{"compound": "Ag2Ga(21-30) slab", "space_group": "P63/mmc", "method": "ML-DFT (r2SCAN)", "work function [eV]": 4.4}
{"compound": "SrMgZn10", "space_group": "Pmmm", "method": "ML-DFT (r2SCAN)", "modulus of elasticity in shear [GPa]": 39}